1. a-Si22.2Sr12.1Ba4.7O61.1: ML-r²SCAN+rVV10 (remark: a learned potential made the glass) density 3.60 g/cc
2. amorphous Ge25Sb16Te37S22: ML-r²SCAN+rVV10 (remark: a learned potential made the glass) density 4.93 g/cc
3. a-WGe (atomic ratio W:Ge = 58:42): ML-r²SCAN (remark: a learned potential made the glass) density 13.77 g/cc
4. a-Si27.2Ca13.1B3.5O23N33.1: ML-r²SCAN+rVV10 (remark: a learned potential made the glass) density 2.81 g/cc
5. a-In16.2Sn12Ga5.6Al3.8O62.4: ML-r²SCAN+rVV10 (remark: a learned potential made the glass) density 6.29 g/cc
6. amorphous Zn62P38: ML-r²SCAN (remark: a learned potential made the glass) density 4.91 g/cc
7. a-La30.1B7.5Si2O60.4: ML-r²SCAN+rVV10 (remark: a learned potential made the glass) density 5.72 g/cc
8. Zr7Fe3 metallic glass: ML-r²SCAN (remark: a learned potential made the glass) density 6.84 g/cc
9. amorphous Hf72Al28 oxynitride with 7% N: ML-r²SCAN+rVV10 (remark: a learned potential made the glass) density 8.23 g/cc
10. CoGaB metallic glass (atomic ratio Co:Ga:B = 62:27:11): ML-r²SCAN (remark: a learned potential made the glass) density 8.36 g/cc
11. a-La20.7Hf20.7O31.1N27.6: ML-r²SCAN+rVV10 (remark: a learned potential made the glass) density 7.81 g/cc
12. a-Al38.1Ba4.1B3.2O31.7N22.9: ML-r²SCAN+rVV10 (remark: a learned potential made the glass) density 3.36 g/cc